Estimates for ideal, clean interfaces

RbLuS₂(101̄1) with a Hf₃Ge₂(111) overlayer by estimated r2SCAN+rVV10 (remark: this method failed a lab check: work of separation) -> work of separation 1.08 J/m²
HoHg(110) with a Ni(111) overlayer by estimated r2SCAN+rVV10 -> work of separation 3.12 J/m²
I4/mmm Pt2Si(101) on P6/mmm TaB2(10-12) by estimated r2SCAN+rVV10 -> work of separation 3.16 J/m²
cubic ZnS(110) with a SiS₂(100) overlayer by estimated r2SCAN+rVV10 -> work of separation 0.17 J/m²